Rough figures, taken from calculations and perturbed at random

Task: estimate the approximate HSE06 hybrid DFT result for the Y–Al complex ($\mathrm{Y_{Hf}}$–$\mathrm{Al_{Hf}}$) in m-hafnium oxide (remark: the host may rearrange around Al_Hf–Y_Hf(0); the host may rearrange around Al_Hf(+1); the host may rearrange around Y_Hf(+1)).
Answer: binding energy of the complex for Fermi level at the host's own trapped hole's level (positive means attraction) 1.14 eV

Q: What does approximate HSE06 hybrid DFT give for the Ga–Al complex ($\mathrm{Ga_{Si}}$–$\mathrm{Al_{Si}}$) in alpha-quartz silica [P3$_2$21] (remark: the host may rearrange around Al_Si–Ga_Si(+1))?
A: The binding energy of the complex for p-type limit, E$_F$ = E$_v$ (positive means attraction) is 0.35 eV.